Surrogate-model predictions

* BAs in No. 216, Cr(i) migration, zinc-blende, +1 charge state: ML-r²SCAN migration barrier 2.12 eV
* GeO2 in No. 136, La(i) migration, rutile, +3 charge state: ML-estimated HSE06 migration barrier 1.96 eV
* YOF in R-3m, Cr migration by the interstitial mechanism, rhombohedral, charge +1: ML-estimated r²SCAN migration barrier 1.48 eV
* In2O3 (indium oxide) in No. 206, migration of the Re(In)–Va(In) pair, bixbyite, +1 charge state: ML-estimated HSE06 migration barrier 3.25 eV
* ZnO in P63mc, Si migration by the vacancy mechanism, wurtzite, on O's site, paired with a vacancy of O, charge 0: ML-r²SCAN migration barrier 2.18 eV
* HfO2 (hafnium oxide) in No. 14, migration of the N(O)–Va(O) pair, monoclinic, -1 charge state: surrogate r²SCAN migration barrier 3.01 eV
* Sc2O3 (scandium oxide) in No. 206, Ge(i) migration, bixbyite, +4 charge state: estimated r²SCAN migration barrier 1.99 eV
* SiC in P63mc, Cu migration by the interstitial mechanism, 4H, charge 0: ML-predicted r²SCAN migration barrier 0.89 eV